Estimates, from a fitted model

# ML-estimated incompressibility [GPa]; ML-estimated Debye θ [K]
Ir₀.₅Ru₀.₅ is 330 454
In₂SSe₂ is 30.3 184
Sr₉Mg₃Ta₄O₂₂ is 137 452
TiVGaC is 179 604
ScCrO₂ is 157 550
PdPRh [Pnma] is 192 322
Ta₀.₉Nb₂.₁N₅ is 267 549
F11Ge2La is 38.9 285
Li₃Zn₆As₅ is 60 357
CaGe₀.₉₉Si₀.₀₁O₃ is 196 696
Sb₄H₄BrNO₆ is 29.1 224
Ga₄SiC₄ is 155 585
Mg₁.₈Zr₀.₂FeH₆ is 77 693
Ba₃Al₄O₉ is 88 375
K₂Ir(CO₃)₂ is 37.6 282
ZrSnO is 112 333
CeNiPO is 118 331
Ni₂W₃N is 372 415
Ba₂HoB₂ClS₆ [P2₁/m] is 38.9 240
SrCo₂O₃ is 101 398
La₀.₆₇Gd₀.₃₃B₆.₀₉ is 173 690
F₈Nb₂O is 19.0 264
YRh₄P₁₂ is 164 518
AlAu₂Zn is 127 208